Au5Si (space group P1, no. 1), (-111)-oriented surface
functional: ML-r2SCAN
work function: 5.00 eV

P-3m1 PdTe2(0001) on R-3m RbLuS2(0001)
functional: ML-r2SCAN+rVV10 with HSE06 band edges
remark: this method failed a lab check
electron barrier: 3.04 eV

YGe2 (space group I4_1/amd, no. 141), Ge vacancy diffusion, path: the easiest
functional: ML-r2SCAN on a learned potential's paths
migration barrier: 0.10 eV

La2WO6 (space group C2/c, no. 15)
functional: ML-r2SCAN
electron effective mass: 6.4 m_e

Sr8Ca4Ti9V3O36 (space group Cmm2, no. 35)
functional: ML-HSE06
predicted band gap: 2.13 eV

Bi2GeTe4(0001) [R-3m]/BaSrTi2O6(110) [I4mm] [perovskite (100)]
functional: ML-r2SCAN+rVV10 with HSE06 band edges
valence offset (film less substrate): 1.76 eV

amorphous Hf43La22Al20Sr15 oxide
functional: ML-r2SCAN+rVV10
remark: a learned potential made the glass
Young's modulus: 104 GPa

C5H6AsN3O2 (space group P2_12_12_1, no. 19)
functional: ML-r2SCAN+rVV10
formation energy: -0.22 eV/atom

BaN10 (space group Cmc2_1, no. 36), C replacing N (C_N)
functional: ML-HSE06
remark: further charges may be stable
transition level above valence band (+1/0): 0.96 eV

Cs3KHf2O6 (space group Ama2), (110) surface
functional: ML-r2SCAN
ionization potential: 3.40 eV

amorphous NaYSe (atomic ratio Na:Y:Se = 30:12:58)
functional: ML-r2SCAN+rVV10
remark: a learned potential made the glass
density: 4.34 g/cm³

Sc3Zr2Co2 (space group C2/m, no. 12), (010)-oriented surface
functional: ML-r2SCAN
surface energy: 1.50 J/m2

ScTi8 (space group R-3, no. 148), (10-10)-oriented surface
functional: ML-r2SCAN
work function: 3.59 eV

a-Ti0.9Hf0.1O1.71N0.19–AlGaAs2 interface
functional: ML-r2SCAN with hybrid band edges
remark: a learned potential made the glass; this method failed a lab check
electron barrier: -0.20 eV

PtTe2 monolayer on a RuAl(110) electrode
functional: ML-r2SCAN+rVV10 with HSE06 band edges
remark: this method failed a lab check
electron barrier: 0.96 eV

Ru(0001) bonded to N-ended Ta2N(−12−11) (ε-Fe2N type)
functional: ML-r2SCAN+rVV10
remark: this method failed a lab check
work of separation: 4.18 J/m²

AgCu2PS4 (space group Pmn21), (120) surface
functional: ML-r2SCAN
surface energy: 0.24 J/m2

Si impurity in Co at T = 400 K
functional: ML-r2SCAN
free energy of segregation to grain boundaries: -0.31 eV

Ag7NbS6 (space group Pc, no. 7), Ga replacing Ag (Ga_Ag)
functional: ML-HSE06
remark: further charges may be stable
transition level above valence band (0/-1): 1.72 eV

Ti2W (space group I4/mmm, no. 139), (102)-oriented surface
functional: ML-PBEsol
surface energy: 2.39 J/m2

Pa2B (space group P4_2/mnm, no. 136)
functional: ML-r2SCAN
plasma frequency: 3.67 eV

two-layer SnBi2Te4 slab
functional: ML-r2SCAN+rVV10
remark: this method failed a lab check
work of separation: 0.310 J/m²

GaAs/ZnS heterojunction (substrate: InP(110))
functional: ML-HSE06 with spin–orbit coupling
remark: this method failed a lab check
electron barrier from the first layer into the second: 0.27 eV

Au(001) bonded to AlN(10−10) (wurtzite type)
functional: ML-r2SCAN+rVV10
remark: this method failed a lab check
work of separation: 1.90 J/m²

GaAs3O9 (space group C2/c, no. 15), (001)-oriented surface
functional: ML-r2SCAN
ionization potential: 8.10 eV

Gd(HCO2)3 (space group R3m)
functional: ML-r2SCAN
electronic permittivity: 2.90

Pr3Si2O7F3 (space group P2_1, no. 4)
functional: ML-r2SCAN
hole mass: 7.7 m_e

Tb6Ho2Ge2Te3O13 (space group P1, no. 1)
functional: ML-r2SCAN
electronic permittivity: 5.39

Ce4Ni3N7 (space group Immm)
functional: ML-HSE06
predicted band gap: 0.03 eV

AsSe2 (space group C2/m)
functional: ML-r2SCAN
hole mass: 0.39 m_e

V3GeN2 (space group P6_3/mmc, no. 194), (10-12)-oriented surface
functional: ML-r2SCAN
work function: 3.85 eV

amorphous PbGeSe (atomic ratio Pb:Ge:Se = 46:36:18)
functional: ML-r2SCAN+rVV10
remark: a learned potential made the glass
formation energy: -0.06 eV/atom